- Ta3In7 [C2/m]: ML-DFT-r2SCAN permittivity at 633 nm (ε1) 5.0